Rough figures, taken from calculations and perturbed at random

The hydrogen-oxygen pair (Hᵢ–Oᵢ) in monoclinic HfO₂ in #14 was studied in approximate hybrid DFT (HSE06), where its pair binding energy for n-type limit, E_F = E_c (positive means attraction) equals -0.49 eV.